Machine-learning estimates, not calculations

Compound, Space group, Case, Functional, Result
monoclinic HfO2, -, Ca on Hf's site next to Fe on Hf's site, ML-predicted HSE06, binding energy (Fermi level at the conduction band's bottom) -0.74 eV
2H-MoS2, P63/mmc, Hf substituting for Mo next to a Zn atom occupying a Mo site, ML-predicted HSE06, binding energy in the neutral charge state 0.62 eV
zinc-blende GaP, -, single Y atom replacing Ga adjacent to one O atom in place of a host P atom, ML-estimated HSE06, complex binding energy for total charge +1 0.97 eV
diamond-cubic Ge, Fd-3m, S on Ge's site next to Zn on Ge's site, ML-estimated HSE06, binding energy (positive if they attract) (Fermi level at mid-gap) 1.64 eV
sinoite (Si2N2O), -, substitutional Ga on the N site next to F substituting for O, ML-predicted HSE06, binding energy (positive if they attract) (F_O(-1) + Ga_N(0) → F_O–Ga_N(-1)) 1.46 eV
zinc-blende GaAs, F-43m, nearest-neighbor pair of a Cu_i interstitial and F at an As site, ML-predicted HSE06, defect-pair binding energy for F_As(-2) + Cu_i(+1) → F_As–Cu_i(-1) 1.58 eV
rutile SnO2, P42/mnm, 1NN complex of a vacancy left by a missing Sn atom with C occupying one O site, ML-predicted HSE06, E_B (neutral) 7.64 eV
diamond cubic Si, Fd-3m, Cr at an interstitial site in the first coordination shell of a single Mo atom replacing Si, estimated HSE06, binding energy (positive if they attract) (Fermi level at mid-gap) 0.42 eV
zinc-blende GaSb, -, V_Sb defect as a nearest neighbour of Fe substituting for Ga, ML-HSE06, binding energy for Fe_Ga(-1) + v_Sb(+1) → Fe_Ga–v_Sb(0) 0.72 eV
h-BN, P63/mmc, N at a site normally held by B and the Si-on-B substitution on neighbouring sites, ML-HSE06, neutral complex dissociation energy 1.08 eV
w-AlN, -, V_Al defect as a nearest neighbour of Co at an interstitial site, ML-estimated HSE06, binding energy evaluated at mid-gap 3.93 eV
zinc-blende ZnS, -, La_Zn-Zr_Zn pair, estimated HSE06, binding energy (positive if they attract) (Fermi level at the valence band's top) -0.63 eV